Surrogate-model predictions for materials that may not exist (not simulated directly)

* Zn9Sn2Sb (P4/mmm): ML-r2SCAN bulk elastic modulus 65 GPa